Neural-network predictions (not simulated directly).

RuC6Cl8O2F6 (#182), (11-21) surface plane, from the bulk band edges by ML-HSE06 -> E_vac − E_VBM 7.35 eV
CdMnO3 (#62), (001) surface plane, from the bulk band edges by ML-r²SCAN+U -> E_vac − E_VBM 6.43 eV
Al13Cr8Ag3P6Se24 (#2), (132) surface plane, from the bulk band edges by ML-r2SCAN -> E_vac − E_VBM 5.16 eV
SrLuSb2S2F7 (#1), (001) surface plane, from the bulk band edges by ML-HSE06 -> E_vac − E_VBM 6.61 eV
Rb3Tl2Mo3Br15 (#1), (2-10) surface plane, from the bulk band edges by ML-r²SCAN+U+rVV10 -> E_vac − E_VBM 6.30 eV
CuNi2(PO4)2 (P21/c), (011) surface, from the bulk band edges by ML-r²SCAN+U -> E_vac − E_VBM 6.70 eV
BaRu2O6 (#162), (20-21) surface plane, from the bulk band edges by ML-r2SCAN -> E_vac − E_VBM 5.64 eV
K2PdTe2 (#71), (011) surface plane, from the bulk band edges by ML-r²SCAN+rVV10 -> E_vac − E_VBM 3.73 eV
LuTaO4 (#13), (011) surface plane, from the bulk band edges by ML-HSE06 -> E_vac − E_VBM 7.20 eV
Ba3VN3 (#63), (001) surface plane, from the bulk band edges by ML-HSE06 -> E_vac − E_VBM 2.69 eV
Ag2MgGeO4 (#121), (101) surface plane, from the bulk band edges by ML-HSE06 -> E_vac − E_VBM 6.71 eV
PbMg7Mo16O32 (I-42m), (102) surface, from the bulk band edges by ML-r2SCAN -> E_vac − E_VBM 4.49 eV
CH2CoO3 (#148), (11-20) surface plane, from the bulk band edges by ML-HSE06 -> E_vac − E_VBM 6.90 eV
Rb5TiP3 (Pnma), (100) surface, from the bulk band edges by ML-r²SCAN+rVV10 -> E_vac − E_VBM 1.99 eV
KH2LuO3 (#33), (021) surface plane, from the bulk band edges by ML-r2SCAN -> E_vac − E_VBM 4.78 eV
As16S17 (#1), (011) surface plane, from the bulk band edges by ML-r2SCAN -> E_vac − E_VBM 5.94 eV
La2NHTe (#119), (001) surface plane, from the bulk band edges by ML-HSE06 -> E_vac − E_VBM 5.35 eV
C8H16CuN2O5 (#59), (010) surface plane, from the bulk band edges by ML-HSE06 -> E_vac − E_VBM 6.30 eV
SrLaAgSe3 (#63), (021) surface plane, from the bulk band edges by ML-HSE06 -> E_vac − E_VBM 6.04 eV
SrSeF6 (#225), (331) surface plane, from the bulk band edges by ML-r2SCAN -> E_vac − E_VBM 7.49 eV
Y2MnTe4 (#227), (211) surface plane, from the bulk band edges by ML-HSE06 -> E_vac − E_VBM 5.85 eV
C13H20O2 (#9), (31-1) surface plane, from the bulk band edges by ML-r2SCAN -> E_vac − E_VBM 5.50 eV
PbSn2O3 (#15), (110) surface plane, from the bulk band edges by ML-r2SCAN -> E_vac − E_VBM 4.62 eV
GdNbSiN4 (#15), (50-1) surface plane, from the bulk band edges by ML-r2SCAN -> E_vac − E_VBM 5.28 eV